ML estimates (not first-principles results).

MgPt6Sb2 (Pa-3) by ML-r²SCAN → G 50 GPa